According to ML-r²SCAN+rVV10 with HSE06 band edges, Bi (0001) in contact with ScPO₄ (100) has a Schottky barrier Φn of 1.91 eV.

According to ML-r²SCAN+rVV10 with HSE06 band edges, Mo (110) in contact with CaCO₃ (101̄4) has a Schottky barrier Φn of 3.02 eV.